Estimated by a model fitted to DFT

wurtzite GaN, vacant gallium site next to an O_i interstitial
functional: surrogate HSE06
binding energy (positive if they attract) (v_Ga(+1) + O_i(0) → v_Ga–O_i(+1)): 2.72 eV

θ-Al2O3, nearest-neighbour configuration of Hf at a site normally held by Al and Ag substituting for Al
functional: estimated HSE06
remark: shallow levels aren't counted
transition level above valence band (+1/0): 0.89 eV

monoclinic ZrO2, Sr on Zr's site next to interstitial Mn
functional: estimated HSE06
pair binding energy at total charge +1: 1.73 eV

α-quartz SiO2 (P3221), Mg_Si substitutional defect and a vacancy left by a missing Si atom side by side
functional: ML-HSE06
remark: shallow levels aren't counted
transition level for -4/-5 relative to the VBM: 6.52 eV

zinc-blende GaAs, Se_As-Si_As complex
functional: surrogate HSE06
binding energy for E_F pinned at mid-gap: 0.28 eV

rutile SnO2 (P42/mnm), Nb_Sn-Sc_Sn pair
functional: ML-estimated HSE06
remark: shallow levels aren't counted
position of the +1/0 level above the VBM: 0.42 eV

3C-SiC, vacancy-assisted H on C sites (with V_C), q = -1
functional: estimated r2SCAN
activation energy for migration: 3.04 eV

wurtzite AlN (P63mc), Zr on the Al sublattice next to As on the N sublattice
functional: ML-HSE06
binding energy (positive if they attract) (Fermi level at the conduction band's bottom): 0.69 eV